Approximate values: calculated results with some random noise added.

For a system consisting of migration of the fluorine interstitial in bcc tantalum, the approximate DFT-r2SCAN Em (3D) is about 0.0 eV.
In the approximate DFT-HSE06 description of the (Mg_{Si}–N_{C}) defect complex in 4H-silicon carbide, the E_CBM - E(-1/0) is about 2.51 eV.
What does approximate PBE0 give for the E(-1/0) - E_VBM of an Y_{Zr} center in zirconium silicate (I4_1/amd, #141)? about 0.40 eV.
The ΔE_seg per defect for the C-segregated Σ11(332) GB of Cu (2× cell, interstitial position 1), according to approximate r2SCAN (Ansatz, on a learned potential's structure, mesh ang: 32), is -1.4 eV.
Within the approximate r2SCAN with HSE06 band edges approximation, the EF − Ev at the interface for Er5Si3 on Si(111), with interfacial Zr (remark: this method failed its lab check; 4f levels left out) takes the value about 0.72 eV.
What does approximate r2SCAN+rVV10 with HSE06 band edges give for the Ec − EF at the interface of GaSe monolayer on a Co(10-10) electrode (remark: this method failed a lab check: a barrier's change between two contacts, against spectra)? 1.1 eV.
Property: dopant energy on the P lattice site in the second In0.5Ga0.5P atomic layer from the interface, relative to the primary interface site; system: Bi_As or Bi_P at the In0.5Ga0.5P/GaAs(001) interface (1.56×10¹⁴ per cm²); approximate DFT-r2SCAN value: about 0.2 eV.
In the case of the Se-on-As substitutional defect at the interface of In0.5Al0.5As on (001)-oriented In0.5Ga0.5As (1.44×10¹⁴ per cm²), the segregation energy E_seg from the In0.5Ga0.5As interior from approximate DFT-r2SCAN is 0.08 eV.
